A fitted model's guesses

Crystal	Symmetry	Method	Remark	Minimum lattice thermal conductivity [W/(m K)]
cubic AuFePtTa	F-43m	ML-r²SCAN	probably metallic, and in good metals electrons carry most of the heat	0.697
triclinic O12Se3V	P-1	ML-r2SCAN+rVV10	-	0.781